Learned estimates of DFT results

Ba2Sc2Al2Cu2S9 (P1) by ML-DFT (r2SCAN) -> modulus of rigidity (G) 26.1 GPa
Au14ZnAl (Amm2) by ML-DFT (r2SCAN) -> modulus of rigidity (G) 19.0 GPa